Properties predicted by machine learning for possibly hypothetical materials

| Crystal | Method | Remark | Young's modulus [GPa] |
|---|---|---|---|
| amorphous Se-Ta-Ge (13 at.% Ta and 6 at.% Ge, balance Se) | ML-r2SCAN+rVV10 | a learned potential made the glass | 17 |